Rough figures, taken from calculations and perturbed at random

When a defect pair of hydrogen at an interstitial site and indium replacing hafnium in monoclinic HfO$_2$ is calculated with approximate HSE06 hybrid DFT, the transition level below conduction band (+1/0) is 5.42 eV.

We ran approximate HSE06 hybrid DFT on nitrogen replacing oxygen in monoclinic ZrO$_2$ and found that its transition level above valence band (+2/-1) is 1.05 eV.

When a defect pair of cobalt at an interstitial site and substitutional germanium in diamond cubic Si is calculated with approximate HSE06 hybrid DFT, the binding energy (positive if they attract) (between neutral defects) is 0.24 eV.

When a defect pair of an oxygen vacancy and lanthanum replacing zirconium in ordered Hf$_{0.5}$Zr$_{0.5}$O$_2$ (Pc) (atomically ordered alloy) is calculated with approximate HSE06 hybrid DFT, the transition level above valence band (-1/-3) is 5.06 eV.

When Ge on Ga's site next to O on N's site in wurtzite GaN (P63mc) is calculated with approximate HSE06 hybrid DFT, the transition level above valence band (+2/0) is 2.36 eV.

We ran approximate HSE06 hybrid DFT on C on B's site next to C on N's site in BN (F-43m) and found that its binding energy (positive if they attract) (between neutral defects) is 6.01 eV.

We ran approximate HSE06 hybrid DFT on a defect pair of zinc replacing gallium and lithium replacing gallium in beta-Ga$_2$O$_3$ (remark: the host may rearrange around Li_Ga–Zn_Ga(+1)) and found that its binding energy (positive if they attract) (Li_Ga(+1) + Zn_Ga(0) → Li_Ga–Zn_Ga(+1)) is 1.27 eV.

We ran approximate HSE06 hybrid DFT on a defect pair of hydrogen at an interstitial site and scandium replacing silicon in 4H-SiC and found that its binding energy (positive if they attract) (Sc_Si(-1) + H_i(-1) → Sc_Si–H_i(-2)) is 0.07 eV.